melt-quenched amorphous Sb₁₉Te₈₁ (at.%) was studied in an ML model of a learned potential, where its volumetric mass density equals 6.1 g/cm^3.
Within ML-r2SCAN+rVV10 with HSE06 band edges, tetragonal Cu₂WS₄ (001) with a tetragonal Pb₂ZrTiO₆ (100) [perovskite (110)] overlayer is found to have a barrier height for holes going from Pb₂ZrTiO₆ to Cu₂WS₄ of 0.2 eV.
Ba₂Zn₇In (space group #115) was studied in ML-r²SCAN, where its unscreened plasma frequency equals 4.4 eV.
Sc₃PtAg₂(103) (space group #123) was studied in ML-r²SCAN, where its work function Φ equals 3.6 eV.
Within ML-r2SCAN+rVV10, Mg₂GaNbN₄(120) (space group #62) is found to have an IP of 4.7 eV.
ordered ScSI₀.₅Br₀.₅ (space group #6) was studied in ML-r2SCAN+rVV10, where its predicted band gap Eg equals 2.0 eV.
Within ML-r2SCAN+rVV10, MgSn₂Si (space group #123) is found to have an elastic shear modulus of 14 GPa.
Within ML-r2SCAN+rVV10, melt-quenched amorphous (SiO₂)₀.₇₄₃(B₂O₃)₀.₁₄₃(ZnO)₀.₁₁₄ (remark: a learned potential made the glass) is found to have a formation energy of -2.8 eV/atom.